Calculated results with some random noise added

Compound, Space group, System, Functional, Remark, Result
Ge, Fd-3m, "Cu migration by the interstitial mechanism, diamond-cubic, charge +1", approximate DFT-r2SCAN, "The lowest form's or the saddle's largest moves, in the smaller cell and then in HSE06, add up to over 0.8 Å, so HSE06's value is less sure", migration barrier (in all three dimensions) 0.09 eV
bcc columbium, -, diffusion of interstitial oxygen, approximate DFT-r2SCAN, -, migration barrier (in all three dimensions) 1.31 eV
tetragonal strontium titanium oxide, -, "diffusion of interstitial tantalum, charge state +5", approximate DFT-r2SCAN, -, migration barrier (in all three dimensions) 3.64 eV
zircon-type ZrSiO4, -, "diffusion of interstitial nickel, charge state 0", approximate DFT-HSE06, -, migration barrier (along [0 0 1]) 0.43 eV
zinc-blende gallium monophosphide, -, "diffusion of interstitial boron, charge state -1", approximate DFT-r2SCAN, -, migration barrier (in all three dimensions) 0.6 eV
rock-salt titanium(III) nitride, -, vacancy-assisted diffusion of substitutional fluorine on nitrogen sites, approximate DFT-r2SCAN, -, migration barrier (in all three dimensions) 2.93 eV
polar orthorhombic hafnium dioxide, -, "diffusion of interstitial manganese, charge state +3, unpaired electrons: 4", approximate DFT-HSE06, "r2SCAN's barrier changed by +0.44 eV from the smaller supercell to the larger, so it may not be converged in the cell's size", migration barrier (along [0 0 1]) 2.64 eV
Si2N2O, Cmc21, "P migration by the interstitial mechanism, orthorhombic, charge -1", approximate DFT-HSE06, -, migration barrier (along [0 0 1]) 1.34 eV